Surrogate-model predictions

Compound; Functional; Work of separation [J/m²]
CrO2(100)/Nb3Ge(110) junction; ML-r2SCAN+rVV10; 4.2
GaAs(110)/CuInS2(101) junction; ML-r2SCAN+rVV10; 0.77